Properties predicted by machine learning for materials that may not exist (not first-principles results):

Within ML-r2SCAN+rVV10, 2L-FeNI (remark: this method failed a lab check) is found to have a work of adhesion (W<sub>ad</sub>) of 0.268 J/m2. 2L-LiB(OH)<sub>4</sub> was studied in ML-r2SCAN+rVV10 (remark: this method failed a lab check), where its work of adhesion (W<sub>ad</sub>) equals 0.574 J/m2. Within ML-r2SCAN+rVV10, bilayer Ta2Te (remark: this method failed a lab check) is found to have a work of adhesion (W<sub>ad</sub>) of 0.524 J/m2. Within ML-r2SCAN+rVV10, bilayer CoC2N2S2 (remark: this method failed a lab check) is found to have a work of adhesion (W<sub>ad</sub>) of 0.219 J/m2. Within ML-r2SCAN+rVV10, the Cu<sub>2</sub>Te<sub>5</sub> bilayer (space group No. 15) (remark: this method failed a lab check) is found to have a work of adhesion (W<sub>ad</sub>) of 0.440 J/m2. bilayer InSiS3 was studied in ML-r2SCAN+rVV10 (remark: this method failed a lab check), where its work of adhesion (W<sub>ad</sub>) equals 0.242 J/m2. 2L-NiPTe<sub>3</sub> was studied in ML-r2SCAN+rVV10 (remark: this method failed a lab check), where its work of adhesion (W<sub>ad</sub>) equals 0.317 J/m2. Within ML-r2SCAN+rVV10, bilayer LaCl(OH)2 (remark: this method failed a lab check) is found to have a work of adhesion (W<sub>ad</sub>) of 0.666 J/m2.